Q: What does ML-DFT (PBEsol) give for a (1 0 3) slab of NiPd4Cu (No. 123)?
A: The work function is 5.10 eV.

Task: estimate the ML-DFT (r2SCAN) result for SrHfZr2N4 (No. 160).
Answer: shear modulus 143 GPa

Task: estimate the ML-DFT (r2SCAN) result for VGeO2 (No. 166).
Answer: formation energy -1.77 eV per atom

Q: What does ML-r²SCAN and r²SCAN+rVV10 give for C9H24CoNP2S (No. 2)?
A: The static dielectric constant is 4.05.

Task: estimate the ML model of a dielectric-dependent hybrid+SOC result for the interface of LaScO3 with LaGaO3, coherently strained to (001)-oriented KTa0.25Nb0.75O3 (remark: this method failed a lab check).
Answer: hole barrier from the first layer into the second 0.00 eV

Task: estimate the ML model of a dielectric-dependent hybrid+SOC result for the interface of PbSnO3 with AgTaO3, coherently strained to (001)-oriented GdScO3 (remark: this method failed a lab check).
Answer: hole barrier from the first layer into the second -0.04 eV

Q: What does ML-DFT (r2SCAN) give for the (010) surface of Sm2ScGa10Co2 (Cmmm)?
A: The surface energy is 1.15 J/m².

Task: estimate the ML-DFT (r2SCAN) result for a (10-11) slab of Mg2B (No. 164).
Answer: surface energy 0.98 J/m²

Q: What does ML-hybrid DFT (HSE06) give for substitutional N on the Se site (NSe) in Tl2Co3Se4 (No. 70) (remark: further charges may be stable)?
A: The transition level above valence band (0/-1) is 0.43 eV.

Q: What does ML-r²SCAN with HSE06 band edges give for substitutional P on the O site (PO) in MgCdO2 (No. 8) (defect formation energy minimized over growth conditions) (remark: further charges may be stable)?
A: The formation energy with Fermi level in mid gap is 4.02 eV.

Task: estimate the ML-DFT (r2SCAN) result for ScV3Si2Ge6Ru8 (P1).
Answer: shear modulus 99 GPa

Q: What does ML-DD-RSH-CAM give for Al on P's site in Sr3AlP3 (Pnma) (remark: further charges may be stable)?
A: The transition level above valence band (+1/0) is 0.62 eV.

Task: estimate the ML-DFT (r2SCAN) result for the (101) surface of MgRuZn (Imma).
Answer: adsorption energy of H by r2SCAN -0.64 eV

Task: estimate the ML-r²SCAN+rVV10 with HSE06 band edges result for monolayer α-In2Se3 (tetrahedral In down) on Pb(100) (remark: this method failed a lab check).
Answer: electron barrier 0.16 eV

Task: estimate the ML-r²SCAN+U result for Ca2Al6NiO15 (No. 58).
Answer: estimated band gap 1.50 eV

Q: What does ML-hybrid DFT (HSE06) give for BaPo(TeO4)2 (P-3)?
A: The electronic permittivity is 3.94.